To the reader: each result here is what a machine-learned model estimates the named functional would give, not a calculation or measurement. Some random noise has been added.

We report the ML-r²SCAN interface segregation energy for zinc at a site normally held by Si at the Si (111) face beneath a layer of Pt2Ge (remark: an idealized interface) as about -1.3 eV.
Modelling boron at an interstitial site located at the SiGe (001)/VGe2 boundary (remark: an idealized interface) with ML-r²SCAN, one finds that the segregation energy per dopant atom is -3.53 eV.
Note on antimony at a site normally held by Si at the junction of ScB12 (relaxed from COD 1511397) and Si (001) (remark: an idealized interface): dopant segregation energy with ML-r²SCAN is -0.8 eV.
For tin on a host lattice site at the Rh2Ge (Co2Si type)/Si (001) interface (remark: an idealized interface), ML-r²SCAN gives the bulk-to-interface segregation energy as -0.5 eV.
Evaluating the dopant segregation energy for the amorphous Ca0.8Ge0.2O1.2/SiGe (001) interface with an extra cobalt atom between lattice sites (remark: an idealized interface; a learned potential made the glass) with ML-r²SCAN gives -0.1 eV.
ML-r²SCAN predicts the segregation energy (minimum dopant energy over interface sites minus its energy within the semiconductor) for one tellurium atom in place of a host Si atom at the interface of NbIr on Si (001) (remark: an idealized interface) to be -2.3 eV.
We consider an interface between WSi2 and SiGe (001) containing the Co_i defect (remark: an idealized interface), for which the ML-r²SCAN bulk-to-interface segregation energy is -1.8 eV.
The ML-r²SCAN result for the interfacial dopant segregation energy of indium on the Si sublattice at an interface site in the NiAs2/Si (001) stack (remark: an idealized interface) is about -1.2 eV.
For reference, the ML-r²SCAN segregation energy per dopant atom for one antimony atom in place of a host Si atom at the plane of contact between ZrPt3 (relaxed from COD 1522858) and Si (111) (remark: an idealized interface) is about -1.3 eV.
For one cobalt atom in an interstitial position at the plane of contact between NiAl and Ge (110) (remark: an idealized interface), the segregation energy (minimum dopant energy over interface sites minus its energy within the semiconductor) at the ML-r²SCAN level of theory is -2.4 eV.
For platinum at an interstitial site placed at the TiPt8-on-Si (110) interface (remark: an idealized interface), the ML-r²SCAN minimum segregation energy (interface minus semiconductor interior, at the most favourable site) is -2.7 eV.
The segregation energy (final minus initial energy as the dopant leaves the semiconductor interior for the best interface site) obtained with ML-r²SCAN for an interstitial niobium atom where Cd meets SiGe (110) (remark: an idealized interface) is about -1.0 eV.
Here the segregation energy (final minus initial energy as the dopant leaves the semiconductor interior for the best interface site) for indium at a site normally held by Si sitting between the ErSi film and the Si (110) surface (remark: an idealized interface) is given by ML-r²SCAN as -0.8 eV.
For a system consisting of an interface between Re (hcp) and Si (110) containing sulfur at a site normally held by Si (remark: an idealized interface), the ML-r²SCAN bulk-to-interface transfer energy (dopant energy at the best interface site minus that in the semiconductor) is -2.51 eV.
[ML-r²SCAN] The interfacial segregation energy (energy at the preferred interface site, taking the semiconductor interior as zero) for substitutional selenium on the Si site at the interface of Si (001) with an overlayer of ScPd2Ga (relaxed from COD 1523491) (remark: an idealized interface) is about -1.7 eV.
